Approximate values from a learned model for known or invented materials:

With ML-r²SCAN with spin–orbit coupling, we obtain for Na4ZnP2 in R-3m a valence spin splitting coefficient α of 0.0000 eV Å.
Calculations on monoclinic cesium platinum oxide (Cs4PtO4) in P2_1/c with ML-r²SCAN with spin–orbit coupling yield a valence spin splitting coefficient α of 0.0000 eV Å.
Calculations on monoclinic copper plutonium telluride (CuPuTe2) in C2/m with ML-r²SCAN with spin–orbit coupling yield a valence spin splitting coefficient α of 0.0000 eV Å.
Calculations on orthorhombic cesium sodium fluoride (CsNaF3) in Cmc2_1 with ML-r²SCAN with spin–orbit coupling yield a valence spin splitting coefficient α of 0.0483 eV Å.
With ML-r²SCAN with spin–orbit coupling, we obtain for orthorhombic gallium zirconium fluoride (GaZrF7) in Cmme a valence spin splitting coefficient α of 0.0000 eV Å.
With ML-r²SCAN with spin–orbit coupling, we obtain for orthorhombic silver copper scandium sulfide (AgCuScS3) in Pnma a valence spin splitting coefficient α of 0.0000 eV Å.
With ML-r²SCAN with spin–orbit coupling, we obtain for orthorhombic Sb3AsP2SeS2 in Ccce a valence spin splitting coefficient α of 0.0000 eV Å.
Calculations on trigonal rubidium indium oxide (Rb2In4O7) in P-31m with ML-r²SCAN with spin–orbit coupling yield a valence spin splitting coefficient α of 0.0000 eV Å.
With ML-r²SCAN with spin–orbit coupling, we obtain for trigonal Ta3SI4Br3 in P3m1 a valence spin splitting coefficient α of 0.1261 eV Å.
Calculations on triclinic C9H10BrIO in P-1 with ML-r²SCAN with spin–orbit coupling yield a valence spin splitting coefficient α of 0.0000 eV Å.
With ML-r²SCAN with spin–orbit coupling, we obtain for tetragonal K4TeS in P4/mmm a valence spin splitting coefficient α of 0.0000 eV Å.
Calculations on monoclinic TiSi39C40 in Pm with ML-r²SCAN with spin–orbit coupling yield a valence spin splitting coefficient α of 0.0137 eV Å.
With ML-r²SCAN with spin–orbit coupling, we obtain for orthorhombic sodium copper tin sulfide (Na2Cu2SnS4) in Ibam a valence spin splitting coefficient α of 0.0000 eV Å.
With ML-r²SCAN with spin–orbit coupling, we obtain for hexagonal potassium silver phosphide (K5AgP2) in P6_3/mmc a valence spin splitting coefficient α of 0.0000 eV Å.
Calculations on monoclinic C16H10CdB6S2 in P2_1/c with ML-r²SCAN with spin–orbit coupling yield a valence spin splitting coefficient α of 0.0000 eV Å.
Calculations on SrCa3Ge2 in Pmc21 with ML-r²SCAN with spin–orbit coupling yield a valence spin splitting coefficient α of 0.1281 eV Å.
Calculations on CuAlGeS4 in I-4 with ML-r²SCAN with spin–orbit coupling yield a valence spin splitting coefficient α of 0.0684 eV Å.
Calculations on K2ThBr6 in Fm-3m with ML-r²SCAN with spin–orbit coupling yield a valence spin splitting coefficient α of 0.0000 eV Å.
Calculations on Na7O2Br3 in I4/mmm with ML-r²SCAN with spin–orbit coupling yield a valence spin splitting coefficient α of 0.0000 eV Å.
With ML-r²SCAN with spin–orbit coupling, we obtain for hexagonal Sr3Co(CN)3 in P6_3/m a valence spin splitting coefficient α of 0.0000 eV Å.
Calculations on orthorhombic chromium zinc oxide (Cr2ZnO5) in Pbca with ML-r²SCAN with spin–orbit coupling yield a valence spin splitting coefficient α of 0.0000 eV Å.
With ML-r²SCAN with spin–orbit coupling, we obtain for monoclinic sodium scandium zirconium sulfide (Na2Sc2ZrS6) in C2/m a valence spin splitting coefficient α of 0.0000 eV Å.
With ML-r²SCAN with spin–orbit coupling, we obtain for tetragonal NbGaFe2Bi2O10 in P4/n a valence spin splitting coefficient α of 0.0000 eV Å.
Calculations on C11H8FN3O in Pc with ML-r²SCAN with spin–orbit coupling yield a valence spin splitting coefficient α of 0.0229 eV Å.